{"formula": "Zn(10-10)/single-layer PtTe2", "xc": "ML-r2SCAN+rVV10 with HSE06 band edges", "remark": "this method failed a lab check", "Schottky barrier height for electrons [eV]": 0.70}
{"formula": "a-W-Zr-Ge-O (cation ratio W:Zr:Ge = 59:22:19)", "xc": "ML-r2SCAN+rVV10", "remark": "a learned potential made the glass", "Young's modulus of elasticity [GPa]": 45.1}
{"formula": "orthorhombic NaCdAlF6", "sg": "Pnma", "xc": "ML-r2SCAN meta-GGA", "effective mass of holes [m_e]": 10.0}
{"formula": "VPd2/diamond(001) contact", "xc": "ML-r2SCAN with HSE06 band edges", "remark": "this method failed a lab check", "Schottky barrier height for electrons [eV]": 4.02}
{"formula": "Pd16O3", "sg": "C2/c", "case": "(11-1) surface", "xc": "ML-RPBE", "γ_surf [J/m^2]": 0.98}
{"formula": "amorphous germanium-tellurium-selenium (27 at.% Ge, 21 at.% Te and 52 at.% Se)", "xc": "ML-r2SCAN+rVV10", "remark": "a learned potential made the glass", "Young's modulus of elasticity [GPa]": 15.8}
{"formula": "cubic RaI2", "sg": "Fm-3m", "xc": "ML-r2SCAN+rVV10", "remark": "without LO-TO splitting", "highest-frequency Γ mode without LO–TO splitting [cm-1]": 105}
{"formula": "rhombohedral YOH", "sg": "R-3m", "xc": "ML-r2SCAN meta-GGA", "r2SCAN-BTE orientationally averaged lattice thermal conductivity at 300 K in the isotopically pure limit [W m⁻¹ K⁻¹]": 19.3}
{"formula": "SrIrSn2", "sg": "Imma", "xc": "ML-r2SCAN meta-GGA", "bulk elastic modulus [GPa]": 74}
{"formula": "WB/AlAs(001) contact", "xc": "ML-r2SCAN with HSE06 band edges", "remark": "this method failed a lab check", "Schottky barrier height for electrons [eV]": 0.93}
{"formula": "amorphous Ti/Nb-doped Ta2O5 (18 cation % Ti and 6 cation % Nb)", "xc": "ML-r2SCAN+rVV10", "remark": "a learned potential made the glass", "mass density (ρ) [g/cm3]": 6.82}
{"formula": "P-62m TaN(10-11) on P3121 Te(10-10)", "xc": "ML-r2SCAN+rVV10 with HSE06 band edges", "remark": "this method failed a lab check", "Schottky barrier height for electrons [eV]": 0.29}
{"formula": "hexagonal Hf4CrGa2W3Au6 (10-11) surface", "sg": "P63/mmc", "xc": "ML-r2SCAN meta-GGA", "work function Φ [eV]": 4.27}
{"formula": "Ba2Al4InGa3", "sg": "P-4m2", "xc": "ML-r2SCAN meta-GGA", "plasma energy [eV]": 3.68}
{"formula": "tetragonal Mg11Ga2NiRuRh2", "sg": "P422", "xc": "ML-r2SCAN meta-GGA", "plasma energy [eV]": 3.33}
{"formula": "TiS2", "sg": "R-3m", "case": "(0001) surface", "xc": "ML-r2SCAN meta-GGA", "γ_surf [J/m^2]": 0.07}
{"formula": "rhombohedral Ba4Pd2Bi5 (0001) surface", "sg": "R-3m", "xc": "ML-RPBE", "Ead of S using RPBE [eV]": -1.19}
{"formula": "orthorhombic Rh3PtGe2", "sg": "Pmc21", "xc": "ML-r2SCAN meta-GGA", "formation energy from the elements [eV atom⁻¹]": -0.45}
{"formula": "monoclinic CsDyW2O8", "sg": "P2/c", "xc": "ML-r2SCAN meta-GGA", "bulk elastic modulus [GPa]": 63}
{"formula": "rhombohedral K5Nb3CdTe2O12", "sg": "R-3m", "xc": "ML-r2SCAN meta-GGA", "predicted VBM–CBM gap [eV]": 1.73}
{"formula": "Sr2HoTaO6", "sg": "P43", "xc": "ML-HSE06 hybrid DFT", "remark": "4f levels left out", "predicted VBM–CBM gap [eV]": 5.52}
{"formula": "bct In(101)/rhombohedral NaInS2(10-14) junction", "xc": "ML-r2SCAN+rVV10", "remark": "this method failed a lab check", "work of separation [J/m^2]": 0.48}
{"formula": "Mg2MoRu", "sg": "P4mm", "case": "(001) surface", "xc": "ML-r2SCAN meta-GGA", "work function Φ [eV]": 3.13}
{"formula": "orthorhombic MgCuPtO4 (110) surface", "sg": "Imma", "case": "from the bulk band edges", "xc": "ML-HSE06 hybrid DFT", "ionization potential (IP) [eV]": 6.20}
{"formula": "crystalline Mo3TaC4 electrode on HfO2", "xc": "ML-r2SCAN meta-GGA", "remark": "a learned potential made the glass", "unrelaxed work of adhesion [J/m^2]": 1.53}
{"formula": "Li28GdI3O30", "sg": "Pnma", "xc": "ML-HSE06 hybrid DFT", "predicted VBM–CBM gap [eV]": 3.73}
{"formula": "trigonal K2TiO3", "sg": "P-3", "case": "oxygen self-interstitial", "xc": "ML-DD-RSH-CAM", "remark": "further charges may be stable", "ε(0/-) − Ev [eV]": 4.89}
{"formula": "orthorhombic perovskite-structured CaSnO3(001) covered by Au(001)", "xc": "ML-r2SCAN+rVV10 with HSE06 band edges", "Schottky barrier height for electrons [eV]": 1.30}
{"formula": "rhombohedral Mn4PbAs2 (0001) surface", "sg": "R-3m", "xc": "ML-r2SCAN meta-GGA", "work function Φ [eV]": 4.22}
{"formula": "Mn3(PO4)2", "sg": "P21/c", "xc": "ML-r2SCAN+U", "predicted VBM–CBM gap [eV]": 3.74}
{"formula": "Ti2Pd/Si(111) contact, with segregated Pd", "xc": "ML-r2SCAN with HSE06 band edges", "remark": "this method failed a lab check", "Schottky barrier height for electrons [eV]": 0.40}
{"formula": "hexagonal La5Sc2InGe3Au8", "sg": "P-62m", "xc": "ML-r2SCAN meta-GGA", "formation energy from the elements [eV atom⁻¹]": -0.89}